# Learned estimates of DFT results for materials that may not exist

amorphous Si42Sr30Al28 oxide
functional: an ML model of a learned potential
density ρ: 3.2 g/cm³

Ta₉S₁₆ (0001) (space group P6₃mc)
functional: ML-r2SCAN+rVV10
WF: 5.5 eV

Li₂SbSe₂F (space group P1̄)
functional: ML-r2SCAN
formation energy: -1.5 eV per atom

Ca2SiO4 (space group Pnma), Li on Ca's site
functional: ML-r2SCAN with HSE06 band edges
remark: further charges may be stable
(0/−1) acceptor level above the valence band: 1.7 eV

KCu7In8S16 (space group P-1)
functional: ML-r2SCAN+rVV10
shear modulus μ: 24 GPa

TiPtPd₆ (112) (space group P4/mmm)
functional: ML-RPBE
ΔE_OH* (RPBE): -0.5 eV

amorphous SiBOxNy (Si:B = 81:19, O:N = 68:32)
functional: ML-r2SCAN+rVV10
remark: a learned potential made the glass
elastic modulus (E): 103 GPa

TiNi4Ga3 (space group R-3m)
functional: ML-r2SCAN
predicted band-gap energy: 0.0 eV

rhombohedral NaYS₂(0001) on tetragonal SnO₂(100)
functional: ML-r2SCAN+rVV10 with HSE06 band edges
valence band offset E_v(NaYS₂) − E_v(SnO₂): 3.1 eV

Fe(110)–LaOBr(001) (matlockite type) interface
functional: ML-r2SCAN+rVV10
remark: this method failed a lab check
work of separation: 0.6 J/m^2

BaCdO₂ (001) (space group P2₁/m)
functional: ML-RPBE
adsorption energy of atomic carbon at the GGA-RPBE level: 4.2 eV

keutschite (AgCu₂AsS₄)
functional: ML-r2SCAN
static relative permittivity: 14

La₂Tb₂Tm₂O₉ (space group P1̄), thulium–oxygen anti-site defect pair, charge: 0
functional: ML-r2SCAN
E_f (close antisite pair): 8.8 eV

Zn₄Cu₃Ge₆AuO₁₈ (space group P1̄), temperature: 300
functional: ML-r2SCAN
isotope-pure κ_ph at T = 300 K, averaged over directions (BTE, r2SCAN): 1.9 W m-1 K-1

Ag(111)–ScPO₄(100) (zircon type) interface
functional: ML-r2SCAN+rVV10
remark: this method failed a lab check
work of separation: 0.5 J/m^2

amorphous Ge90Hf10 oxide
functional: ML-r2SCAN+rVV10
remark: a learned potential made the glass
density ρ: 4.1 g/cm³

ZrCu₂Ir₂Pt₂W (space group I4mm)
functional: ML-r2SCAN
B_0: 248 GPa

Tl(0001)–LiAlO₂(100) (γ-LiAlO2 type) interface
functional: ML-r2SCAN+rVV10
remark: this method failed a lab check
work of separation: 0.4 J/m^2

amorphous Si₀.₇₁As₀.₁Sb₀.₀₇Se₀.₁₂
functional: an ML model of a learned potential
density ρ: 3.8 g/cm³

amorphous Al₀.₄₄Hf₀.₂₄Ge₀.₁₇Sc₀.₁₅O₁.₇₀₅
functional: ML-r2SCAN
remark: a learned potential made the glass
dielectric constant κ (static): 12

Ti₂BeB₃ (202̄1) (space group P6/mmm)
functional: ML-r2SCAN
WF: 4.3 eV

ClSbS₂ (011) (space group Iba2)
functional: ML-r2SCAN+rVV10
surface energy γ: 0.2 J/m^2

LaCuSi₂ (100) (space group Cmcm)
functional: ML-r2SCAN
WF: 3.8 eV

GeRe2O6 (space group P-31m), at 300 K
functional: ML-r2SCAN
lattice thermal conductivity without isotope scattering: 40 W m-1 K-1